Estimates, from a fitted model

# ML-estimated transverse sound velocity [m/s]; ML-estimated atomic volume [Å^3]; ML-estimated enthalpy of formation ΔH_f [eV/atom]; ML-estimated Debye temperature [K]
CaSi2Pt2 (space group No. 129) 1952, 17.16, -0.94, 240
Bi2Sr2Se2O11 2551, 14.62, -1.67, 330
Ni2ZnZrSb2 2576, 18.34, -0.60, 310
HfSN 3040, 14.83, -1.63, 370
BeRb15Ge4SbP10 1691, 32.8, -0.50, 170
CoGa2 3015, 14.31, -0.26, 410
Ta4.4Mo0.6Si3 3177, 15.47, -0.55, 410
Ga4C3 4035, 12.69, 0.16, 520